Surrogate-model predictions

formula & space group & system & method & result \\
\hline
rutile GeO2 & - & one Al atom in place of a host Ge atom and Mg on the Ge sublattice side by side & surrogate HSE06 & binding energy (positive if they attract) (Al_Ge(0) + Mg_Ge(+1) → Al_Ge–Mg_Ge(+1)) 0.8 eV \\
monoclinic HfO2 & P21/c & interstitial K as a nearest neighbour of the W-on-Hf substitution & surrogate HSE06 & neutral complex dissociation energy 1.23 eV \\